tetragonal Be5In6Te13Se in #111, at a temperature of 300 K by ML-r2SCAN+rVV10 => frequency at which the normalised accumulated lattice thermal conductivity reaches 50% 32.4 1/cm
Ba3LaYTe6 in R-3c, at 300 K by ML-r2SCAN+rVV10 => frequency at which the normalised accumulated lattice thermal conductivity reaches 50% 33.5 1/cm
orthorhombic Mg2ScAlS5 in #36, at a temperature of 300 K by ML-DFT (r2SCAN) => frequency at which the normalised accumulated lattice thermal conductivity reaches 50% 70.2 1/cm
monoclinic PtGe2O6 in #14, at a temperature of 300 K by ML-DFT (r2SCAN) => frequency at which the normalised accumulated lattice thermal conductivity reaches 50% 87.4 1/cm
AlOCl in Pca21, at 300 K by ML-r2SCAN+rVV10 => frequency at which the normalised accumulated lattice thermal conductivity reaches 50% 153 1/cm
monoclinic Cs2La2PbSe6 in #12, at a temperature of 300 K by ML-r2SCAN+rVV10 => frequency at which the normalised accumulated lattice thermal conductivity reaches 50% 25.9 1/cm
monoclinic MnRu2Se5 in #4, at a temperature of 300 K by ML-DFT (r2SCAN) => frequency at which the normalised accumulated lattice thermal conductivity reaches 50% 55.6 1/cm
monoclinic HfMnAs2O9 in #3, at a temperature of 300 K by ML-r2SCAN+U => frequency at which the normalised accumulated lattice thermal conductivity reaches 50% 51.6 1/cm
Ti7V3CrSe14O50 in P21/c, at 300 K by ML-r2SCAN+U => frequency at which the normalised accumulated lattice thermal conductivity reaches 50% 46.1 1/cm
wurtz-stannite Li2CdGeO4, at a temperature of 300 K by ML-DFT (r2SCAN) => frequency at which the normalised accumulated lattice thermal conductivity reaches 50% 50.3 1/cm
CrAsSe2S2 in P-3, at 300 K by ML-r2SCAN+rVV10 => frequency at which the normalised accumulated lattice thermal conductivity reaches 50% 44.4 1/cm
tetragonal AgBe2GaS4 in #121, at a temperature of 300 K by ML-DFT (r2SCAN) => frequency at which the normalised accumulated lattice thermal conductivity reaches 50% 54.0 1/cm